The following values are all machine-learning estimates of the named functional's results, rather than calculations or measurements. Some random noise has been added.

Entry for a single Ta interstitial with Ge occupying one Zn site as its nearest neighbour in zinc-blende ZnS: ML-predicted HSE06 pairing energy (isolated neutral defects minus neutral pair, positive if bound) = 2.91 eV.
For reference, the ML-predicted HSE06 pairing energy (isolated neutral defects minus neutral pair, positive if bound) for the centre in InP resulting from the capture of an interstitial N atom by the P vacancy is 3.7 eV.
If you need the pair dissociation energy (energy needed to split the neutral pair into isolated neutral defects) for a defect pair in Sc2O3 (Ia-3) with Br on the O sublattice next to one As atom in place of a host O atom, ML-predicted HSE06 gives 2.80 eV.
With exchange and correlation described by ML-predicted HSE06, the defect-pair binding energy for a complex of H occupying one N site and P occupying one N site at nearest-neighbour separation in BN (F-43m) (remark: all defects neutral) is 1.4 eV.
The segregation energy per dopant atom obtained with ML-predicted r2SCAN for Cr at an interstitial site where ZrSi (FeB type) meets Ge(110) (remark: an idealized interface) is -3.1 eV.
